| compound | theory | remark | mean bond length [Å] |
|---|---|---|---|
| amorphous ITZO (Zn:Sn:In = 37:35:28) | ML-r²SCAN+rVV10 | a learned potential made the glass | 2.075 |
| amorphous Al17.7Ta12.8Ca9.6O43.1N16.8 | ML-r²SCAN+rVV10 | a learned potential made the glass | 2.063 |
| tungsten-zirconium-silicon glass (76 at.% W, 7 at.% Zr and 17 at.% Si) | ML-r2SCAN | a learned potential made the glass | 2.864 |
| amorphous indium-germanium-antimony-selenium (3 at.% In, 7 at.% Ge, 26 at.% Sb and 64 at.% Se) | ML-r²SCAN+rVV10 | a learned potential made the glass | 2.580 |
| amorphous La-Ti-Ge-O (cation ratio La:Ti:Ge = 43:37:20) | ML-r²SCAN+rVV10 | a learned potential made the glass | 2.222 |
| amorphous Al34.7Ba9.9B2.3O28.1N24.9 | ML-r²SCAN+rVV10 | a learned potential made the glass | 2.163 |
| amorphous gallium-germanium-tellurium-sulfur (16 at.% Ga, 30 at.% Ge, 32 at.% Te and 22 at.% S) | ML-r²SCAN+rVV10 | a learned potential made the glass | 2.533 |
| amorphous W88Al12 | ML-r2SCAN | a learned potential made the glass | 2.864 |
| amorphous ITZO (Zn:In:Sn = 68:19:13) | ML-r²SCAN+rVV10 | a learned potential made the glass | 2.040 |
| indium-boron glass (89 at.% In and 11 at.% B) | ML-r²SCAN+rVV10 | a learned potential made the glass | 2.823 |
| amorphous Zr54Mo31N10Cu5 | ML-r2SCAN | a learned potential made the glass | 2.998 |
| amorphous Si-B-Al-Zr-O (cation ratio Si:B:Al:Zr = 53:24:14:9) | ML-r²SCAN+rVV10 | a learned potential made the glass | 1.644 |